Values estimated by a neural network (not simulated directly).

Task: estimate the ML-r²SCAN result for La₃Mg₄Ga₅Ag₆Sn₃ [C2/m].
Answer: ωp 3.43 eV

Q: What does an ML model of a learned potential give for amorphous As58Al42 oxide?
A: The dens. is 3.27 g cm⁻³.

Task: estimate the ML-r2SCAN+rVV10 result for ZnSnAsP [R3m].
Answer: estimated band gap 0.07 eV

Task: estimate the ML-r²SCAN result for the (001) surface of CsHf6O11N [C2/c] (from the bulk band edges).
Answer: ionization potential (IP) 4.77 eV

Q: What does an ML model of a dielectric-dependent hybrid + spin-orbit coupling give for AgNbO3/Ba0.5Pb0.5TiO3 on NaSbO3(001) (remark: this method failed a lab check)?
A: The valence band lineup (AgNbO₃ measured from Ba₀.₅Pb₀.₅TiO₃) is -0.14 eV.

Q: What does ML-r2SCAN+U give for MgAsVO₄ [P4₁22]?
A: The shear modulus is 56 GPa.

Task: estimate the ML-r2SCAN+rVV10 result for Pt(001) on TaN-ended TaN(0001) (ε-TaN structure) (remark: this method failed a lab check).
Answer: separation work 2.89 J m⁻²

Q: What does ML-r2SCAN+rVV10 give for RuAl(110) on CaF2(110) (fluorite structure) (remark: this method failed a lab check)?
A: The separation work is 0.56 J m⁻².

Task: estimate the ML-r2SCAN+rVV10 result for tetragonal NbP (001)/hexagonal InN (10-10), coincidence cell 3 (remark: this method failed a lab check).
Answer: ideal work of separation (W_sep) 3.44 J m⁻²

Q: What does ML-PBEsol give for MoTi₅N₄(100) [P-1]?
A: The electron work function is 3.43 eV.

Q: What does ML-r2SCAN+rVV10 give for Ba (110) on top of SrF₂ (110) (fluorite structure) (remark: this method failed a lab check)?
A: The separation work is 0.56 J m⁻².

Q: What does ML-HSE06 + spin-orbit coupling give for AlAs0.0625Sb0.9375/Al0.0625Ga0.9375Sb on InP(001) (remark: this method failed a lab check)?
A: The valence band lineup (AlAs₀.₀₆₂₅Sb₀.₉₃₇₅ measured from Al₀.₀₆₂₅Ga₀.₉₃₇₅Sb) is -0.48 eV.

Q: What does ML-r2SCAN with hybrid band edges give for the amorphous P₀.₆Ti₀.₄O₁.₇/single-layer WS₂ interface (remark: a learned potential made the glass; this method failed a lab check)?
A: The conduction-band offset ΔEc (P₀.₆Ti₀.₄O₁.₇ relative to WS₂) is 0.74 eV.

Task: estimate the ML-r2SCAN+rVV10 result for Ag (110)/single-layer SnSe₂.
Answer: unrelaxed work of adhesion 1.09 J m⁻²

Task: estimate the ML-r2SCAN with HSE06 band edges result for Nb₃Ir/c-BN (001) (remark: this method failed a lab check).
Answer: Schottky barrier to the conduction band 3.46 eV

Q: What does ML-r2SCAN+rVV10 give for HfSiS/single-layer MoSSe (S side down)?
A: The unrelaxed work of adhesion is 0.30 J m⁻².